Machine-learning estimates for possibly hypothetical materials

Task: estimate the ML-r2SCAN result for Bi₄Te₂Se (space group R3̄m, no. 166).
Answer: B/G 1.7

Task: estimate the ML-r2SCAN result for Mn₆Si₁₂Ni₂H₃Pt (space group C222, no. 21).
Answer: B/G 1.6